ML estimates for known or invented materials (not first-principles results).

a-AlLaBOxNy (Al:La:B = 57:25:18, O:N = 65:35); ML-r2SCAN+rVV10 (remark: a learned potential made the glass); density (d): 4.09 g/cm3
amorphous Si60B33Al7 oxide; ML-r2SCAN+rVV10 (remark: a learned potential made the glass); density (d): 2.10 g/cm3